All values below are estimates from a machine-learned model of what the named method would give, not calculations or measurements. Some random noise has been added.

Question: For a pair made of nickel replacing gallium and interstitial sulfur (Ni_{Ga}–Sᵢ) in zincblende GaP (F4̄3m, cubic), what is the binding energy (> 0 is attractive) for neutral pair from neutral constituents in ML-estimated HSE06 hybrid DFT? Answer: 0.76 eV.
The ML-estimated HSE06 hybrid DFT prediction for the binding energy (neutral pair relative to its separate neutral parts, positive if bound) of a complex of the C adatom and an extra Ta atom on the monolayer at nearest-neighbour separation in MoSe2 monolayer is 0.9 eV.
Estimated binding energy E_b for neutral pair from neutral constituents (positive means attraction) for H on Te's site next to interstitial Ni in ZnTe (F-43m) (ML-estimated HSE06 hybrid DFT): about 2.1 eV.
The E_b (neutral defects, isolated defects minus complex) that ML-estimated HSE06 hybrid DFT assigns to the Sc_i-Sc_i associate in MgO (Fm-3m, cubic) is 3.0 eV.
Density functional theory with ML-estimated HSE06 hybrid DFT puts the pairing energy (neutral defects, energy released on pairing) for Mn at an interstitial site paired with a substitutional vanadium impurity at the In site in zincblende indium phosphide at 1.8 eV.
